Cu1 Fe3 Mn1 Si3 Ti2 (space group No. 51), (100) face by ML-RPBE => H adsorption energy (RPBE) -0.78 eV
Co2ReSi (space group P4/mmm), (102) surface by ML-RPBE => *CO adsorption energy ΔE from RPBE -1.86 eV
Ti-Sn compound TiSn2 (space group No. 141), (116) face by ML-RPBE => O adsorption energy (RPBE) -1.55 eV
N16 Si8 Ta1 V3 Zr1 (space group No. 160), (0001) face by ML-RPBE => N adsorption energy (RPBE) 2.87 eV
C3 Hf4 Si1 (space group No. 194), (10-10) face by ML-RPBE => O adsorption energy (RPBE) -1.95 eV
FeCo16Si4 (iron cobalt silicide) (space group No. 62), (011) face by ML-RPBE => *CO adsorption energy ΔE from RPBE -1.58 eV
Ca-Mg-Ir-Ga compound Ca2MgIr4Ga3 (space group No. 115), (001) face by an ML model of the study of adsorption in HSE06+D4 (starting from r²SCAN's structures) => adsorption energy of chlorine from HSE06 with the D4 dispersion correction -2.17 eV
Nb-V-Sn compound Nb3V3Sn2 (space group No. 155), (10-10) face by ML-BEEF-vdW, on RPBE's structures => E_ads of CO (BEEF-vdW) -2.60 eV
Ca-Zn-Al compound Ca2Zn12Al5 (space group No. 166), (01-12) face by an ML model of the study of adsorption in HSE06+D4 (starting from r²SCAN's structures) => adsorption energy of sulfur from HSE06 with the D4 dispersion correction -2.16 eV
Ba-Ga-Cu-Ru compound BaGa14Cu5Ru5 (space group No. 8), (31-3) face by an ML model of the study of adsorption in HSE06 (starting from r²SCAN's structures) => CO adsorption energy (HSE06) -2.06 eV
HfZrAg6 (space group Pmm2), (010) surface by ML-RPBE => N adsorption energy (RPBE) -1.13 eV
Pt3In (space group Pm-3m), (111) surface by ML-RPBE => *CO adsorption energy ΔE from RPBE -1.67 eV
Rh-Ni-Sn compound RhNi15Sn4 (space group No. 123), (115) face by ML-DFT (r2SCAN) => *H2O adsorption energy ΔE from r2SCAN -0.57 eV
Pr-Pd-Sc compound Pr3Pd3Sc8 (space group No. 71), (001) face by ML-DFT (r2SCAN) => *CH3 adsorption energy ΔE from r2SCAN -0.36 eV
CoNiPt2 (space group P4/mmm), (110) surface by ML-RPBE => C adsorption energy (RPBE) 2.20 eV
Pt3Se2 (platinum selenide) (space group No. 155), (01-15) face by ML-DFT (r2SCAN) => S adsorption energy (r2SCAN) -0.26 eV
Cr-Rh-Cu compound CrRh2Cu (space group No. 123), (113) face by an ML model of the study of adsorption in HSE06 (starting from r²SCAN's structures) => H adsorption energy (HSE06) -0.78 eV
Sr4InAs3Te (space group Cmmm), (110) surface by an ML model of the study of adsorption in HSE06 (starting from r²SCAN+rVV10's structures) => S adsorption energy (HSE06) -1.07 eV
C2 Ce3 Hf1 N15 Th6 Zr9 (space group No. 6), (100) face by an ML model of the study of adsorption in HSE06+D4 (starting from r²SCAN's structures) => HSE06-D4 adsorption energy of CO -2.21 eV
Cu-Pd-Sn compound CuPdSn2 (space group No. 11), (11-1) face by ML-RPBE => H adsorption energy (RPBE) 0.22 eV
LaAg3Os4O12 (lanthanum silver osmium oxide) (space group No. 204), (100) face by an ML model of the study of adsorption in HSE06 (starting from r²SCAN's structures) => Cl adsorption energy (HSE06) -1.10 eV
Y-Pd-Al compound YPdAl4 (space group No. 63), (010) face by an ML model of the study of adsorption in HSE06+D4 (starting from r²SCAN's structures) => adsorption energy of oxygen from HSE06 with the D4 dispersion correction -2.35 eV
Sr3AgN (strontium silver nitride) (space group No. 221), (111) face by an ML model of the study of adsorption in HSE06 (starting from r²SCAN's structures) => OH adsorption energy (HSE06) -2.10 eV
BaAuAs2 (space group P63/mmc), (20-21) surface by ML-BEEF-vdW, on RPBE's structures => adsorption energy ΔE_N calculated with the BEEF-vdW functional 1.00 eV